{"formula": "Cs₃RbCl₄", "sg": "Cmmm, No. 65", "xc": "ML-r²SCAN+rVV10", "effective mass of holes [m_e]": 3.1}
{"formula": "La₂NiMoO₆", "sg": "P-1, No. 2", "xc": "ML-r²SCAN+U", "effective mass of holes [m_e]": 7}
{"formula": "Na₃SnCl₇", "sg": "Cm, No. 8", "xc": "ML-r²SCAN+rVV10", "effective mass of holes [m_e]": 5}
{"formula": "Na₂CdAgOF₃", "sg": "P-1, No. 2", "xc": "ML-r²SCAN+rVV10", "effective mass of holes [m_e]": 2.2}